Approximate values from a learned model for materials that may not exist

thallium cerium magnesium telluride (Tl₂CeMgTe₄) (P2/m) / ML-r²SCAN+rVV10 / cohesive energy 3.52 eV/atom
Ti2PON (Pnnm) / ML-r²SCAN+rVV10 / cohesive energy 6.28 eV/atom
intermetallic ErAuSn (P6₃mc) / ML-DFT (r2SCAN) / cohesive energy 4.56 eV/atom
Ba₄GeS₂O₉ (P1) / ML-DFT (r2SCAN) / cohesive energy 5.17 eV/atom